## LiCuAl2S4 (P21)
ML-r2SCAN and r2SCAN+rVV10 results
ε(0): 7.1

## Bi5SeS2I9 (I-4m2)
ML-r2SCAN and r2SCAN+rVV10 results
ε(0): 24.0

## monoclinic La2AlVO6 (P2_1/c, no. 14)
ML-r2SCAN+U and HSE06 results
ε(0): 24.9

## cubic Cr3B7O13Cl (F-43c, no. 219)
ML-r2SCAN+U and HSE06 results
ε(0): 10.4

## orthorhombic Sr4CrRuO8 (Cmmm, no. 65)
ML-r2SCAN+U, with HSE06's ε∞ results
ε(0): 18.4

## monoclinic Tl2In2B4MoO15 (P2_1, no. 4)
ML-r2SCAN results
ε(0): 13.2

## Sr2YF7 (P1)
ML-r2SCAN0 results
ε(0): 8.7

## rhombohedral AlBO3 (R-3c, no. 167)
ML-r2SCAN results
ε(0): 8.1

## FeWO3 (R-3)
ML-r2SCAN+U and HSE06 results
ε(0): 18.9

## monoclinic Li3La6Mo2Br3O21 (C2/m, no. 12)
ML-r2SCAN results
ε(0): 20.0

## tetragonal NaCdPS4 (I-4, no. 82)
ML-r2SCAN and r2SCAN+rVV10 results
ε(0): 8.0

## rhombohedral La2MgSnO6 (R-3, no. 148)
ML-HSE06 results
ε(0): 28.0

## alpha-Zn2SiO4
ML-r2SCAN results
ε(0): 6.9

## orthorhombic La3SnPbN3O3 (Cmcm, no. 63)
ML-r2SCAN results
ε(0): 29.9

## monoclinic Lu3Al3GaFeO12 (P2_1/m, no. 11)
ML-r2SCAN results
ε(0): 16.3

## triclinic C22H38O6 (P1, no. 1)
ML-r2SCAN results
ε(0): 3.62

## monoclinic SrTaO2(PO4) (P2_1/c, no. 14)
ML-r2SCAN results
ε(0): 11.6

## BiY3V4O16 (C222)
ML-r2SCAN results
ε(0): 16.7

## orthorhombic BaLa2SnO5 (Pmmn, no. 59)
ML-r2SCAN results
ε(0): 31.5

## monoclinic Ag2CdSiSe2S2 (C2, no. 5)
ML-r2SCAN results
ε(0): 9.8

## hexagonal AuCr2HS4 (P-6m2, no. 187)
ML-r2SCAN results
ε(0): 9.7

## triclinic Ba3ZnFe4Se4O4 (P-1, no. 2)
ML-r2SCAN, with HSE06's ε∞ results
ε(0): 15.0

## orthorhombic Ag3Mn(IO3)6 (Pmma, no. 51)
ML-r2SCAN results
ε(0): 12.8

## monoclinic Zn2MnPt2O8 (C2/m, no. 12)
ML-r2SCAN+U and HSE06 results
ε(0): 11.8